Compound	Space group	System	Functional	Defect formation enthalpy ΔHf [eV]
InNi	P-3m1, #164	neutral In vacancy, In-rich	ML-r2SCAN	2.10
TiNi3	P63/mmc	neutral Ni vacancy, Ni-rich	ML-r2SCAN	1.94
Ga2Mo2O	R-3m, #166	neutral Ga vacancy, Ga-rich	ML-r2SCAN	1.44
UZrN2	R-3m	neutral N vacancy, N-rich	ML-r2SCAN	4.32
Fe2BaN2	I4/mmm, #139	neutral N vacancy, N-rich	ML-r2SCAN	2.71
Ge6ON	R-3, #148	neutral N vacancy, N-rich	ML-r2SCAN	1.75
OsScB2	C2/m, #12	neutral Sc vacancy, Sc-rich	ML-r2SCAN	4.21
SrBN	P4/nmm, #129	neutral N vacancy, N-rich	ML-r2SCAN	3.31
CdCu2As2Se5	C2, #5	neutral Se vacancy, Se-rich	ML-r2SCAN+rVV10	1.54
Cs4Cu6O5	P31m	neutral O vacancy, O-rich	ML-r2SCAN+U	3.73
In2Hf17	R-3m, #166	neutral In vacancy, In-rich	ML-r2SCAN	3.23
O4Ge3Pt16B4	I4/m	neutral Pt vacancy, Pt-rich	ML-r2SCAN	0.55
OsW6AuV2	P4/mmm, #123	neutral W vacancy, W-rich	ML-r2SCAN	2.45
Nb2PdS6	C2/m	neutral S vacancy, S-rich	ML-r2SCAN+rVV10	1.48
In4ZnPd5	P4/mmm, #123	neutral Pd vacancy, Pd-rich	ML-r2SCAN	0.83
InMg2GeN4	Pmn2_1, #31	neutral Mg vacancy, Mg-rich	ML-r2SCAN	6.17